a-In$_{16}$Ge$_{37}$Se$_{47}$
functional: ML-r2SCAN+rVV10
remark: a learned potential made the glass
density: 5.18 g/cm³

amorphous 30.7Nb$_2$O$_5$·39.2TiO$_2$·30.1HfO$_2$
functional: ML-r2SCAN+rVV10
remark: a learned potential made the glass
density: 5.34 g/cm³

amorphous Fe61Zr17Ni13W9
functional: ML-r²SCAN
remark: a learned potential made the glass
density: 8.82 g/cm³

a-Fe$_{55}$Co$_{17}$P$_{19}$C$_9$
functional: ML-r²SCAN
remark: a learned potential made the glass
density: 7.15 g/cm³